# Approximate values from a learned model for real and hypothetical materials (not calculations)

When the (001) surface of La2Fe2Ga2O9 (Pbam) (from the bulk band edges) is calculated with ML-r2SCAN+U, the ionization potential is 5.59 eV.
We ran ML-r2SCAN on CuNbO2(0 1 0) surface (Pna21) (from the bulk band edges) and found that its ionization potential is 4.69 eV.
When Li6Ta3Nb2Ag9Se20(2 1 0) surface (P-43m) (from the bulk band edges) is calculated with ML-HSE06, the ionization potential is 5.44 eV.
We ran ML-r2SCAN on scandium tantalate(0 0 1) surface (P2/c) (from the bulk band edges) and found that its ionization potential is 7.49 eV.